These calculated values have been blurred a little, so none is exact.

Within approximate DFT-HSE06, the transition level above valence band (0/-1) for B on C's site next to vanadium (V, which isn't a vacancy) on Si's site in 4H-SiC (P63mc) comes to 2.1 eV.
In the approximate DFT-r2SCAN description of Ni-vacancy-assisted migration of Ni-site Sn in NiSi (Pnma, orthorhombic), the upper bound on the migration barrier (within the (0 0 1) plane) is 2.70 eV.
As for the complex formed by a missing Si atom and Ge-site Sn in zinc-blende SiGe (ordered alloy structure), the transition level above valence band (+1/0) with approximate DFT-r2SCAN comes out at about 0.1 eV.
For a cubic ScPd₃(110)/cubic CdS(110) stack (remark: this method failed a lab check: work of separation), the work of separation at the approximate r²SCAN+rVV10 level of theory is 1.85 J/m².
